Approximate values: calculated results with some random noise added.

Checked the approximate HSE06 binding energy (neutral pair from neutral constituents, energy cost of separating the pair) for In on Ga's site next to In on Ga's site in zinc-blende GaAs (F-43m) and got about 0.17 eV.
Property: binding energy (neutral pair from neutral constituents, energy cost of separating the pair); system: the (Mg_Hf–W_Hf) defect complex in HfZrO₄ (Pc, chemically ordered alloy) (remark: the host may rearrange around Mg_Hf(0)); approximate HSE06 value: about 5.5 eV.
Evaluating the binding energy (neutral pair from neutral constituents, energy cost of separating the pair) for the (Au_Si–Oᵢ) defect complex in Si with approximate HSE06 gives 0.9 eV.
For reference, the approximate HSE06 binding energy (neutral pair from neutral constituents, energy cost of separating the pair) for the (Al_Si–O_N) defect complex in sinoite (Si₂N₂O) is 5.1 eV.
Modelling the (Cl_Te–In_Cd) defect complex in CdTe with approximate HSE06, one finds that the binding energy (neutral pair from neutral constituents, energy cost of separating the pair) is 0.1 eV.
The binding energy (neutral pair from neutral constituents, energy cost of separating the pair) obtained with approximate HSE06 for F on S's site next to N on S's site in 2H-MoS2 (P63/mmc) is 1.92 eV.
The approximate HSE06 prediction for the binding energy (neutral pair from neutral constituents, energy cost of separating the pair) of the (Sc_Hf–Fᵢ) defect complex in monoclinic HfO₂ (remark: Sc_Hf–F_i(0) can rearrange into a lower defect; the host may rearrange around Sc_Hf–F_i(0); Sc_Hf–F_i can rearrange into a lower defect; the host may rearrange around F_i(0); F_i can rearrange into a lower defect) is 1.08 eV.
